compound; theory; remark; Young's modulus [GPa]
amorphous 50.3CaO·47.2SiO2·2.6Al2O3; ML-r²SCAN+rVV10; a learned potential made the glass; 73
amorphous Ga16In16Se68; ML-r²SCAN+rVV10; a learned potential made the glass; 27.3
amorphous Co72B12W9Nb7; ML-r2SCAN; "a learned potential made the glass; the modulus is about 15% above a fully relaxed glass's"; 177
amorphous Ge29Te42Se29; ML-r²SCAN+rVV10; a learned potential made the glass; 18.6
amorphous La61Hf19Zr16Si4 oxide; ML-r²SCAN+rVV10; a learned potential made the glass; 96
amorphous Si14As19Sb67; ML-r²SCAN+rVV10; a learned potential made the glass; 32.8
amorphous Zr51Al35Ga11Ti3 oxide; ML-r²SCAN+rVV10; a learned potential made the glass; 140
amorphous La78Cu14Si8 oxide; ML-r²SCAN+rVV10; a learned potential made the glass; 79
amorphous Bi39Zn32As29 oxide; ML-r²SCAN+rVV10; a learned potential made the glass; 54
amorphous 43.4P2O5·20.5Al2O3·36.1MgO; ML-r²SCAN+rVV10; a learned potential made the glass; 69
amorphous Ge34Si15Sb22Te29; ML-r²SCAN+rVV10; a learned potential made the glass; 38.0
amorphous Co42P32Ni26; ML-r2SCAN; "a learned potential made the glass; the modulus is about 15% above a fully relaxed glass's"; 155
amorphous Al65Mg15P11Si9 oxide; ML-r²SCAN+rVV10; a learned potential made the glass; 122
amorphous 40.7GeO2·29.7ZnO·19.8SnO2·9.9Ga2O3; ML-r²SCAN+rVV10; a learned potential made the glass; 91
amorphous 68Nb2O5·26La2O3·6Al2O3; ML-r²SCAN+rVV10; a learned potential made the glass; 74
amorphous 48Al2O3·37.4HfO2·14.6La2O3; ML-r²SCAN+rVV10; a learned potential made the glass; 126
amorphous 44.9ZnO·36HfO2·12.4B2O3·6.7GeO2; ML-r²SCAN+rVV10; a learned potential made the glass; 101
amorphous C75H25 (at.%, 2.347 g/cc); ML-r²SCAN+rVV10; a learned potential made the glass; 309
amorphous Ta27Ga17S24Se32; ML-r²SCAN+rVV10; a learned potential made the glass; 54
amorphous Zn77S18Ge5 oxide; ML-r²SCAN+rVV10; a learned potential made the glass; 77
amorphous 75HfO2·15ZrO2·10TiO2; ML-r²SCAN+rVV10; a learned potential made the glass; 147
amorphous Fe72Ba16Si6B6; ML-r2SCAN; "a learned potential made the glass; the modulus is about 15% above a fully relaxed glass's"; 61
amorphous Ba34Sn12Ge16Sb38; ML-r²SCAN+rVV10; a learned potential made the glass; 31.0
amorphous Al47Ge33Sb20 oxide; ML-r²SCAN+rVV10; a learned potential made the glass; 105